Surrogate-model predictions

[ML-r²SCAN] HfSiO4 in I41/amd, Ti migration by the interstitial mechanism, zircon-type, charge +3: migration barrier = 0.59 eV
[surrogate HSE] cubic indium phosphide in F-43m, La–Li complex (La_In–Li_In): E_bind for Fermi level in the middle of the gap (positive if bound) = 0.1 eV